Estimated by a model fitted to DFT

| compound | space group | case | functional | remark | result |
|---|---|---|---|---|---|
| alpha-Al2O3 | R-3c | C substituting for Al and a single Cu interstitial side by side | surrogate HSE06 | shallow levels aren't counted | E(+3/+2) − E_VBM 2.11 eV |
| wurtzite zinc monoxide | P6_3mc | complex formed by a vanadium interstitial and a Cl atom occupying an O lattice site | ML-estimated HSE | - | binding energy (positive means attraction) for Cl_O^{•} + vanadium_i^{••} ⇌ (Cl_O-vanadium_i)^{•••} -1.18 eV |
| beta-Ga2O3 | C2/m | first-neighbour pair formed by a single Mn atom replacing Ga and substitutional Fe on the Ga site | estimated HSE06 | - | binding energy (positive if they attract) (Fe_Ga(0) + Mn_Ga(0) → Fe_Ga–Mn_Ga(0)) 0.09 eV |
| 4H-SiC | - | Sc at a site normally held by Si adjacent to one Cl atom in place of a host C atom | ML-predicted HSE06 | - | binding energy (Fermi level at the valence band's top) 1.81 eV |
| baddeleyite-type HfO2 | - | extra, interstitial lithium atom beside tantalum on the hafnium site | surrogate HSE06 | - | binding energy for E_F pinned at mid-gap -0.13 eV |
| wurtzite AlN | - | complex of a Mn interstitial and interstitial Na | ML-predicted HSE06 | shallow levels aren't counted | +1/0 ionization level above the VBM 4.85 eV |
| monoclinic ZrO2 | - | Ti on Zr's site next to Zn on Zr's site | ML-estimated HSE06 | shallow levels aren't counted | -2/-3 level relative to the VBM 4.2 eV |
| wurtzite GaN | P63mc | complex of the Si-on-N substitution and F substituting for N at nearest-neighbour separation | ML-HSE06 | - | binding energy (positive if they attract) (F_N(0) + Si_N(-1) → F_N–Si_N(-1)) 0.83 eV |
| diamond cubic Si | Fd-3m | interstitial Fe atom and Na at an interstitial site side by side | surrogate HSE06 | - | charge-conserving binding energy for Fe_i(0) + Na_i(+1) → Fe_i–Na_i(+1) 0.15 eV |
| InGaZnO4 | P2/m | Ca at a site normally held by Zn as a nearest neighbour of the Co interstitial, an ordered alloy | surrogate HSE06 | shallow levels aren't counted | energy of the +3/+2 transition above the valence band top 0.31 eV |